* magnesium palladium aluminum oxide Mg2PdAlO6 (space group P2_1/c): ML-HSE predicted energy gap 0.00 eV
* BaYZn2Ni2 (space group P-3m1): ML-r²SCAN predicted energy gap 0.00 eV
* CaCO3 (space group P2_1/c): ML-r²SCAN r2SCAN high-frequency relative permittivity 2.72
* ordered BaTe0.5Se2.5 (space group Cmm2): ML-r²SCAN+rVV10 directionally averaged lattice thermal conductivity κ_l at 300 K for a monoisotopic composition (Peierls–Boltzmann equation, r2SCAN) 0.70 W m⁻¹ K⁻¹
* Li3AsSe4(110) (space group Pmn2_1): ML-r²SCAN valence band maximum below the vacuum level 5.86 eV
* MgY on O-terminated diamond(001): ML-r²SCAN interfacial energy σ -6.65 J/m²
* Ir (100)/GeAsSe (001) Schottky contact: ML-r²SCAN+rVV10 with HSE06 band edges (remark: this method failed a lab check) Schottky barrier Φ_n 1.25 eV
* V2ZrIn intermetallic (space group P2/m): ML-r²SCAN bulk resistivity at room temperature 92 μΩ·cm
* nickel thorium sulfide NiTh4S3 (space group I4/mmm): ML-r²SCAN+rVV10 shear modulus 47.6 GPa
* Cr11Pb8 intermetallic (space group Pnma), (100)-oriented surface: ML-RPBE energy of oxygen adsorption with the revised Perdew–Burke–Ernzerhof (RPBE) functional -1.09 eV
* Ca2In/AlN (10-10) Schottky contact: ML-r²SCAN with HSE06 band edges (remark: this method failed a lab check) Schottky barrier Φ_n 2.60 eV
* Cs2Te5 (space group C2/m): ML-r²SCAN and r²SCAN+rVV10 ion-clamped dielectric constant 10.5
* stack of two SnSb2Te4 monolayers: ML-r²SCAN+rVV10 (remark: this method failed a lab check) W_sep 0.326 J/m²
* PtSn2(OH)6 (space group R-3): ML-HSE06 with spin-orbit coupling where it matters, averaged at 300 K, over all directions average hole effective mass (HSE06) 1.70 m_e
* a-Sb0.18Se0.78S0.04: ML-r²SCAN+rVV10 (remark: a learned potential made the glass) gravimetric density 4.63 g/cm3
* cerium iron phosphide CeFe4P12 (space group Im-3), (100)-oriented surface, from the bulk band edges: ML-HSE valence band maximum below the vacuum level 5.22 eV
* Pnma PdSi(111) on C2/c PrNbO4(010): ML-r²SCAN+rVV10 (remark: this method failed a lab check) ideal work of separation 0.90 J/m²
* hexagonal MoS2 (0001) with a CdZnTe2 (001) [zincblende (100)] overlayer: ML-r²SCAN+rVV10 with HSE06 band edges valence band offset E_v(film) − E_v(substrate) 0.88 eV
* Ba3Se2S (space group P-3m1): ML-r²SCAN and r²SCAN+rVV10 ion-clamped dielectric constant 4.67
* europium lutetium rhenium oxide Eu9Lu3Re4O24 (space group P2_1/c), neutral Re-site vacancy, at the Re-rich extreme: ML-r²SCAN energy of formation 1.97 eV
* barium calcium cadmium selenide Ba4CaCd3Se8 (space group Ccc2): ML-r²SCAN+rVV10 incompressibility 41.2 GPa
* KTaO3/Ba0.5Pb0.5Sn0.25Ti0.75O3 on Ba0.5Sr0.5Sn0.25Ge0.75O3(001): an ML model of a dielectric-dependent hybrid + spin-orbit coupling (remark: this method failed a lab check) conduction band offset E_c(second layer) − E_c(first layer) -0.18 eV
* a-Pb0.63Hf0.37O1.37: ML-r²SCAN+rVV10 (remark: a learned potential made the glass) gravimetric density 8.63 g/cm3
* La4ScMg5 intermetallic (space group P4/mmm), (111)-oriented surface: ML-r²SCAN work function φ 3.15 eV